Machine-learning estimates, not calculations

| Compound | Method | Remark | W_sep [J m⁻²] |
|---|---|---|---|
| film of orthorhombic Nb2B3(010) on tetragonal HfH2(112) | ML-predicted r2SCAN+rVV10 | - | 3.8 |
| film of NiAs-type RhTe(10-10) on tetragonal CoPt(001) | ML-predicted r2SCAN+rVV10 | - | 2.67 |
| film of tetragonal TaAs(101) on rhombohedral CuInO2(01-12) | ML-predicted r2SCAN+rVV10 | this method failed a lab check: work of separation | 2.26 |
| Pna21 ZnSiN2(100) on Pnna BiTaO4(110) | ML-predicted r2SCAN+rVV10 | - | 1.55 |
| film of rhombohedral CsICl2(10-11) on cubic CaTe(100) | ML-predicted r2SCAN+rVV10 | - | 0.72 |
| film of hexagonal NbAu2(10-10) on trigonal SrMg2N2(0001) | ML-predicted r2SCAN+rVV10 | this method failed a lab check: work of separation | 2.7 |
| film of fcc Au(100) on cubic HoTl(110) | ML-predicted r2SCAN+rVV10 | - | 2.75 |
| film of cubic Nb3Sn(110) on rhombohedral CaCN2(01-12) | ML-predicted r2SCAN+rVV10 | this method failed a lab check: work of separation | 1.24 |
| film of hexagonal Mg(10-10) on orthorhombic Zn2SnO4(101) [spinel (111)] | ML-predicted r2SCAN+rVV10 | this method failed a lab check: work of separation | 2.05 |
| Ta(110)/orthorhombic perovskite-structured NaTaO3(001) | ML-predicted r2SCAN+rVV10 | this method failed a lab check: a work of adhesion's change between two substrates | 2 |
| Fd-3m NdMg2(111) on R-3m SmSI(0001) | ML-predicted r2SCAN+rVV10 | this method failed a lab check: work of separation | 0.74 |
| CuZn(110)/Si3N4(0001) (β-silicon nitride type) | ML-predicted r2SCAN+rVV10 | this method failed its lab check | 1.37 |
| film of L12 Ni3Si(100) on tetragonal AlInAs2(100) [zincblende (110)] | ML-predicted r2SCAN+rVV10 | this method failed a lab check: work of separation | 3.15 |
| P4/mmm TiAl(001) on Ccce AuSn4(001) | ML-predicted r2SCAN+rVV10 | - | 3.23 |
| film of γ-Sr2GeSe4(100) on orthorhombic YAlO3(001) | ML-predicted r2SCAN+rVV10 | - | 0.7 |
| Fm-3m Rh(111) on Fm-3m Tl2PtCl6(111) | ML-predicted r2SCAN+rVV10 | this method failed a lab check: work of separation | 1.06 |